Output of a DFT surrogate for known or invented materials (not calculations)

amorphous Ba0.7B0.3O1.59N0.18 on GaN; ML-r2SCAN with hybrid band edges (remark: a learned potential made the glass; this method failed a lab check); electron tunneling barrier: 1.45 eV